These notes report only estimates from a machine-learned model of what the named methods would give, not calculations or measurements. Some random noise has been added.

The surrogate r2SCAN data give the energy of segregation (dopant at the optimal interface site minus dopant in the semiconductor) for the Ta_i defect at the junction of Ir2Si (Co2Si type) and Si(111) (remark: an idealized interface) as about -3.0 eV.
The predicted best-site segregation energy (interface minus semiconductor interior) for the Ag interstitial at the boundary between Ge(110) and a film of Lu3Si5 (AlB2 type with ordered vacancies) (remark: an idealized interface), using surrogate r2SCAN, is -2.03 eV.
For the bulk-to-interface segregation energy of Pd (fcc) on Si(001) with S occupying one Si site at the interface (remark: an idealized interface), surrogate r2SCAN yields -1.97 eV.
The surrogate r2SCAN functional places the dopant segregation energy (positive if the dopant prefers the semiconductor interior to every interface site) for the S_i defect located at the Si(110)/CuTe boundary (remark: an idealized interface) at -2.6 eV.
The predicted interface segregation energy (referenced to the dopant inside the semiconductor, negative if the best interface site attracts it) for Bi substituting for Ge where NbN (rock salt) meets Ge(001) (remark: an idealized interface), using surrogate r2SCAN, is -1.7 eV.
Within the surrogate r2SCAN approximation, the segregation energy (negative when the best interface site is more stable than a site inside the semiconductor) for vanadium at an interstitial site at the interface of Nb3Ge (A15) on Ge(110) (remark: an idealized interface) takes the value -4.04 eV.
Checked the surrogate r2SCAN segregation energy per dopant atom for the H_i defect at the buried interface of Co (hcp)-covered Si(001) (remark: an idealized interface) and got about -0.9 eV.
In this work, the segregation energy for a single Nb interstitial at the Si(111) face beneath a layer of PdCoO2 (remark: an idealized interface) at the surrogate r2SCAN level is -1.1 eV.
In the surrogate r2SCAN description of Au at an interstitial site at the interface of Si(001) with an overlayer of BaGe6 (remark: an idealized interface), the segregation energy (best interface site versus semiconductor bulk, negative values favour pile-up) is -3.0 eV.
We report the surrogate r2SCAN segregation energy per dopant atom for an extra Pt atom between lattice sites at the boundary between Ge(001) and a film of amorphous SiO2 (remark: an idealized interface; a learned potential made the glass) as -0.90 eV.
Surrogate r2SCAN puts the interface segregation energy (referenced to the dopant inside the semiconductor, negative if the best interface site attracts it) for one Zn atom in place of a host Ge atom at the buried interface of CaSi-covered Ge(001) (remark: an idealized interface) at -1.34 eV.
If you need the dopant segregation energy for the N interstitial in the interfacial region of Ca5Ge3/SiGe(110) (remark: an idealized interface), surrogate r2SCAN gives -2.6 eV.
For P occupying one Si site at the interface that Si(111) forms with Y5Ge3 (remark: an idealized interface), we find the surrogate r2SCAN dopant segregation energy (best interface site relative to the semiconductor interior, negative if the interface is preferred) to be -1.1 eV.
